Estimates, from a fitted model

# ML-estimated bandgap [eV]; ML-estimated thermal conductivity λ [W/(m K)]; ML-estimated shear modulus [GPa]; ML-estimated polycrystalline Young's modulus [GPa]; ML-estimated highest zone-centre phonon frequency [wavenumbers]
NdAlSe2O 2.52, 1.67, 37.7, 95, 600
K3Ta2PSe11 1.67, 0.71, 9.1, 23.1, 410
Sb7Pd3O19 1.62, 17.2, 79, 208, 760
Pnma SrLa2O4 5.04, 1.91, 48.6, 123, 550
EuSe0.6S0.4 1.85, 2.37, 32.5, 79, 190
OsI4 0.88, 1.04, 8.1, 21.3, 230
ZrS0.3Se1.7 1.15, 4.39, 24.5, 59, 300
In2Ag2SeO3 1.34, 1.46, 31.8, 84, 520